Estimated by a model fitted to DFT

ML-r²SCAN+rVV10 gives hexagonal Co(101̄0) covered by In(110) a work of separation per unit area of 2.43 J/m^2. ML-r²SCAN+rVV10 predicts that SrZrN₂(101̄4) covered by DyH₂(110) (remark: this method failed a lab check: work of separation) has a work of separation per unit area of 1.11 J/m^2. ML-r²SCAN+rVV10 predicts that CuGaSe₂(101) covered by SrCN₂(011̄2) has a work of separation per unit area of 0.57 J/m^2. ML-r²SCAN+rVV10 predicts that Sc₂S₃(001) covered by bcc W(110) (remark: this method failed a lab check: work of separation) has a work of separation per unit area of 1.87 J/m^2.